Estimates, from a fitted model

For each compound: ML-estimated bulk modulus [gigapascals]; ML-estimated volume per atom [Å^3]; ML-estimated formation enthalpy [eV atom⁻¹]; ML-estimated thermal conductivity [W/m·K]; ML-estimated Debye temperature [K]
MnBa$_2$S$_2$Cl$_2$O$_6$: 42.9 18.03 -2.27 1.4 274
Ru$_2$Ti$_4$O: 230 13.66 -1.18 5.1 396
NiF: 104 10.88 -1.41 32 387
MgBa$_2$Rb$_4$TeS$_8$: 25.6 30.2 -1.41 0.56 200
Ga$_4$N: 77 16.81 -0.11 14 320
ClMnO (Pmmn): 29.9 16.65 -1.71 4.3 281
BiNdSe: 67 27.8 -1.46 11 203
Ta$_{0.4}$W$_{0.6}$B: 332 10.56 -0.59 42 534
Hf$_{0.98}$Ti$_{0.02}$N$_{0.8}$: 241 12.72 -1.75 16 429
InSe$_2$ (P$\bar{3}$m1): 33.4 25.6 -0.49 2.1 176
ZnCl2O6: 20.9 14.31 -0.42 1.6 272
Mg$_{0.83}$Mn$_{0.17}$Te: 37.7 31.8 -0.96 2.4 190
Ir$_{1.96}$Rh$_{0.04}$F$_6$: 58 12.14 -1.35 5.7 256
Br13O2: 8.2 31.8 -0.14 0.8 111
Sr2MnGaO2.65F3.35: 101 13.35 -3.19 2.6 400
Au$_3$Ga$_5$ (Cmcm): 94 18.03 -0.22 35 187
NbHoAsPO$_9$: 80 13.53 -2.67 2.8 409
Mn$_2$P$_2$S$_7$: 31.6 21.2 -0.65 4.4 258
Zn0.96Cu0.03Pb0.0085Fe0.0015CO3 (R-3c): 127 9.47 -1.67 3.5 520
Zn$_2$GeS$_4$ (I$\bar{4}$2m): 50 21.0 -0.79 4.1 317
FeHO6Ti2: 174 9.97 -2.56 4.0 601
Cr$_2$CO$_4$: 116 10.37 -1.93 5.3 545
Ta2SnB: 198 15.65 -0.44 30 317
Sr0.2Ca0.8F2: 79 13.98 -4.24 4.3 468
Ga$_2$Sm$_2$SrO$_7$: 159 12.46 -3.11 2.8 496
Si$_3$P$_4$: 69 19.05 -0.23 12 494
Ni$_{3.04}$Al$_{0.88}$Sc$_{0.008}$Ta$_{0.072}$: 181 11.45 -0.40 22 463
PdCl (palladium(I) chloride): 35.2 20.4 -0.47 5.7 171
As12Fe4Lu16STe2: 86 21.9 -1.27 1.6 247
Ho$_{0.85}$V$_{3.44}$Li$_{0.56}$Sb$_{12}$: 77 23.0 -0.28 1.1 253
Au$_{0.2}$Pd$_{0.8}$Te$_2$: 63 24.5 -0.26 13 205
WSi1.3Al0.7: 203 14.05 -0.32 18 495